tetragonal BN₅Zr₄ in I4/m, (210) surface plane by ML-RPBE -> adsorption energy of O by RPBE -1.4 eV
tetragonal AlAu₄Ba₂Ge₃ in P4̄m2 by ML-r2SCAN -> bulk modulus 75 GPa
hexagonal Cs₂S in P6₃/mmc, (0001) surface plane by ML-r²SCAN+rVV10 -> ionization energy 2.1 eV
orthorhombic CdO₄Zn₃ in Pmn2₁ by ML-r²SCAN+rVV10 -> formation energy -1.5 eV/atom
Al5Ru10ZnB4 in P4/m by ML-r2SCAN -> bulk modulus 249 GPa
Rb2Bi2Ti3O10 in Aea2 by ML-r²SCAN+rVV10 -> predicted band gap 3.0 eV
monoclinic NaO₇P₂Y in P2₁ by ML-G0W0 with spin-orbit coupling -> predicted band gap 8.8 eV
amorphous In₀.₆₆Ta₀.₃₄O₁.₈₄ by ML-r2SCAN (remark: a learned potential made the glass) -> static dielectric constant 18
Pt₃Sn(111) deposited on rutile-structured GeO₂(100) by ML-r²SCAN+rVV10 with HSE06 band edges -> electron barrier -0.1 eV
Sr5Au2O8 in I4/mmm by ML-r2SCAN -> static dielectric constant 13
hexagonal Zr in P6₃/mmc, dilute La impurity by ML-r2SCAN -> heat of solution from its element 0.7 eV
rhombohedral Ba₃O₄Sn in R3m by ML-r2SCAN -> predicted band gap 2.2 eV
tetragonal Se₄SiZn₂ in I4̄, temperature: 300 by ML-r²SCAN+rVV10 -> mean lattice thermal conductivity with one isotope of each element at 300 K by the Boltzmann equation in r2SCAN 8 W/(m K)
amorphous La₀.₅Si₀.₄₂Ta₀.₀₈O₁.₇₉ by ML-HSE06 (remark: a learned potential made the glass) -> predicted gap with tail states 5.6 eV
tetragonal CuGaMg₂Se₄ in I4̄2m, Ga-site Zn by ML-HSE06 (remark: further charges may be stable) -> transition level above valence band (0/-1) 0.3 eV
Pna21 BiInO3(100) on P63/mmc BaNiO3(11-20) by ML-r²SCAN+rVV10 (remark: this method failed a lab check) -> work of separation 1.6 J/m²
amorphous Si43Ge29Al25Sr3 oxide by ML-r2SCAN (remark: a learned potential made the glass) -> static dielectric constant 5.5
monoclinic Ge₂O₅ in P2₁ by ML-QSGW -> predicted band gap 7.3 eV
ZnTe(001) contacted by TiAl₃ by ML-r²SCAN with HSE06 band edges (remark: this method failed a lab check) -> electron barrier 1.1 eV
single-layer SnSe/Pb(110) interface by ML-r²SCAN+rVV10 -> unrelaxed work of separation 0.5 J/m²
triclinic BaH₄Mg in P1 by ML-HSE06 -> predicted band gap 3.5 eV
monoclinic Ba₃Te₄Y in P2/c by ML-r²SCAN+rVV10 -> plasma frequency 2.7 eV
amorphous Fe92Zr5B3 by ML-r2SCAN (remark: a learned potential made the glass) -> formation energy 0.1 eV/atom
Pt₂Ge(101̄1)/Mg₃NF₃(100) interface by ML-r²SCAN+rVV10 with HSE06 band edges (remark: this method failed a lab check) -> electron barrier 2.9 eV
GaAs0.5Sb0.5/Al0.6875Ga0.3125As0.5P0.0625Sb0.4375 on InP(110) by ML-HSE06 with spin–orbit coupling (remark: this method failed a lab check) -> hole barrier from the first layer into the second 0.4 eV
AgCuTh2N2Te2 in P-42c by ML-r2SCAN (remark: without LO-TO splitting) -> highest zone-center phonon frequency 528 cm-1
R-3m NaErS2(10-14) on P63/mmc AgAlSe2(10-10) by ML-r²SCAN+rVV10 with HSE06 band edges (remark: 4f levels left out) -> valence offset (film less substrate) -0.3 eV
Be₂La₂O₅ deposited on Si by ML-r²SCAN with hybrid band edges (remark: a learned potential made the glass; this method failed a lab check) -> electron barrier 2.1 eV
amorphous As87Sc13 oxide by ML-r2SCAN (remark: a learned potential made the glass) -> formation energy -2.0 eV/atom
MgSiAs₂(100)/CaB₂O₄(101) stack by ML-r²SCAN+rVV10 (remark: this method failed a lab check) -> work of separation 0.7 J/m²
monoclinic CuGa₃O₆ in C2/m, (100) surface plane by ML-r2SCAN -> surface energy 0.6 J/m2
monoclinic BiNbO₄ in C2/c, antisite Nb on the Bi sublattice by ML-HSE06 (remark: further charges may be stable) -> transition level above valence band (0/-1) 3.5 eV